Learned estimates of DFT results for materials that may not exist (not simulated directly):

[ML-r²SCAN+U] orthorhombic Mn7Hf2Ca4HO2F20 [#43]: mean electron mass = 0.60 m_e
[ML-DFT-r2SCAN] Ba3Rh2(CO3)6 [Imm2]: mean electron mass = 4.3 m_e
[ML-r²SCAN+rVV10] monoclinic HgGa2Th3Se10 [#11]: mean electron mass = 1.02 m_e
[ML-DFT-r2SCAN] monoclinic C4P6N12Te [#8]: mean electron mass = 3.7 m_e
[ML-DFT-r2SCAN] triclinic MnMg4N4 [#2]: mean electron mass = 2.01 m_e
[ML-r²SCAN+rVV10] Zn2SeO4 [P4122]: mean electron mass = 1.59 m_e
[ML-r²SCAN+U] trigonal Pd4Ni2CaSr2Rb9F27 [#164]: mean electron mass = 15.9 m_e
[ML-DFT-r2SCAN] rhombohedral PuRa2NaO6 [#146]: mean electron mass = 27.6 m_e
[ML-DFT-r2SCAN] Fr2ThF6 [P-62m]: mean electron mass = 0.52 m_e
[ML-r²SCAN+rVV10] Pb3Te2I2 [C2/m]: mean electron mass = 0.274 m_e
[ML-r²SCAN+rVV10] Ba2AuSb [Fm-3m]: mean electron mass = 0.207 m_e
[ML-DFT-r2SCAN] SrZnOS [P212121]: mean electron mass = 0.31 m_e
[ML-r²SCAN+rVV10] triclinic Cu2GaInNa4Br11 [#2]: mean electron mass = 2.62 m_e
[ML-r²SCAN+rVV10] KNaB2Cl8 [P4122]: mean electron mass = 0.84 m_e
[ML-DFT-r2SCAN] Y2CuHfO6 [P-3m1]: mean electron mass = 2.9 m_e
[ML-DFT-r2SCAN] monoclinic YScB2O6 [#5]: mean electron mass = 3.2 m_e